Machine-learning estimates, not calculations

Q: What does estimated r²SCAN+rVV10 give for ZrRu(110)/Sn(100)?
A: The work of separation is 2.61 J/m².

Q: What does estimated r²SCAN+rVV10 give for TiSi(110)/HfS3(001) (remark: this method failed a lab check: work of separation)?
A: The work of separation is 1.7 J/m².

Q: What does estimated r²SCAN+rVV10 give for the Ce(001)–rock salt-structured NbC(110) interface (remark: this method has passed no lab check, and failed one on pairs that react)?
A: The work of separation is 4.07 J/m².

Q: What does estimated r²SCAN+rVV10 give for YMg(100)/ScSe(100)?
A: The work of separation is 1.7 J/m².

Task: estimate the estimated r²SCAN+rVV10 result for HfSi(001)/Ca4Sb2O(001) (remark: this method failed a lab check: work of separation).
Answer: work of separation 0.99 J/m²

Q: What does estimated r²SCAN+rVV10 give for YNi2(110)/Pt(100)?
A: The work of separation is 5.01 J/m².

Task: estimate the estimated r²SCAN+rVV10 result for Ti3InN(100)/RbDyS2(0001) (remark: this method failed a lab check: work of separation).
Answer: work of separation 0.29 J/m²

Task: estimate the estimated r²SCAN+rVV10 result for Pm-3m TiRu(110) on R-3m B6As(10-11) (remark: this method failed a lab check: work of separation).
Answer: work of separation 4.59 J/m²

Q: What does estimated r²SCAN+rVV10 give for KMgF3(100)/CaGa2As2(10-14)?
A: The work of separation is 0.64 J/m².

Q: What does estimated r²SCAN+rVV10 give for Tc(0001)/KH(110) (remark: this method failed a lab check: work of separation)?
A: The work of separation is 1.24 J/m².

Task: estimate the estimated r²SCAN+rVV10 result for P-6m2 MoC(10-10) on Pnma Sb2Se3(100) (remark: this method failed a lab check: work of separation).
Answer: work of separation 1.03 J/m²

Task: estimate the estimated r²SCAN+rVV10 result for TmIn3(111)/PrHg(111).
Answer: work of separation 1.87 J/m²

Q: What does estimated r²SCAN+rVV10 give for TiW(100) [bcc (100)]/Nb2B3(010)?
A: The work of separation is 6.25 J/m².

Q: What does estimated r²SCAN+rVV10 give for TaB2(10-12)/YSi(001)?
A: The work of separation is 2.52 J/m².

Task: estimate the estimated r²SCAN+rVV10 result for the Cu(111)–fluorite-structured CoSi2(110) interface (remark: this method has passed no lab check, and failed one on pairs that react).
Answer: work of separation 3.18 J/m²

Q: What does estimated r²SCAN+rVV10 give for Th(100)/SrCO3(101) (remark: this method failed a lab check: work of separation)?
A: The work of separation is 0.81 J/m².

Q: What does estimated r²SCAN+rVV10 give for ScAl3(111)/WC(10-10)?
A: The work of separation is 3.54 J/m².

Q: What does estimated r²SCAN+rVV10 give for Pm-3m FeNi3(110) on Pm-3m YbIn(110)?
A: The work of separation is 2.63 J/m².

Task: estimate the estimated r²SCAN+rVV10 result for NdZn(100)/SnF4(001) (remark: this method failed a lab check: work of separation).
Answer: work of separation 1.77 J/m²

Task: estimate the estimated r²SCAN+rVV10 result for MoSi2(101)/MgAl2C2(0001) (remark: this method failed a lab check: work of separation).
Answer: work of separation 2 J/m²

Task: estimate the estimated r²SCAN+rVV10 result for Li3Sb(111)/AlN(10-10).
Answer: work of separation 1.27 J/m²

Task: estimate the estimated r²SCAN+rVV10 result for P6/mmm VB2(10-12) on Pm-3m NbO(100).
Answer: work of separation 5.25 J/m²

Q: What does estimated r²SCAN+rVV10 give for RbAlF4(100)/Sr3As4(010)?
A: The work of separation is 0.48 J/m².

Q: What does estimated r²SCAN+rVV10 give for Si2N2O(100)/Ba2PbO4(110)?
A: The work of separation is 3.33 J/m².